Task: estimate the ML-r²SCAN with HSE06 band edges result for a VIr contact to aluminum antimonide (110) (remark: this method failed a lab check).
Answer: electron Schottky barrier 0.94 eV